# Values estimated by a neural network for possibly hypothetical materials

crystal; space group; method; rms Fermi velocity ⟨v_F²⟩^(1/2) [×10⁵ m/s]
Ba3NiZn2; Pnma; ML-DFT-r2SCAN; 2.17
LaIr2AlP; P4/nmm; ML-DFT-r2SCAN; 4.17
BaCu8Sb4; I4/m; ML-DFT-r2SCAN; 5.78
La2Ni2Pd; C2/c; ML-DFT-r2SCAN; 2.76
Sc6Ru5Ga; Pnma; ML-DFT-r2SCAN; 4.60
Ni2RhIn; Cmmm; ML-DFT-r2SCAN; 3.74
GeRhCu2; R3m; ML-DFT-r2SCAN; 6.74
Y9Zr7Ru15AuC8; Cmce; ML-DFT-r2SCAN; 2.38
Hf2Mn3Mo; Amm2; ML-DFT-r2SCAN; 1.80
RuAuSi2; Cmme; ML-DFT-r2SCAN; 5.84
Mg3Cu8In; P3m1; ML-DFT-r2SCAN; 6.76
Ba6Zr18Cr3Sn6Pt2; P-62m; ML-DFT-r2SCAN; 2.07
SmNi2Si2; P4/nmm; ML-DFT-r2SCAN; 5.03
La11SbAs16Rh24; P-1; ML-DFT-r2SCAN; 2.39
BaYCdP2; Cmc21; ML-r2SCAN+rVV10; 3.89
ZnScCo4; F-43m; ML-DFT-r2SCAN; 3.21
Ag5Fe2Ga2; P-1; ML-DFT-r2SCAN; 5.67
La7Ga10; R-3m; ML-DFT-r2SCAN; 2.78
Os4Al13; C2/m; ML-DFT-r2SCAN; 3.86
Mg2ScZn4; Immm; ML-DFT-r2SCAN; 6.88
ZrTi2Co2; Cmc21; ML-DFT-r2SCAN; 2.00
Zr2Rh2Ge; P4/mbm; ML-DFT-r2SCAN; 4.61
Mg8IrPd2Rh; P-3m1; ML-DFT-r2SCAN; 7.21
Ta6Ga2N; P4/mmm; ML-DFT-r2SCAN; 3.76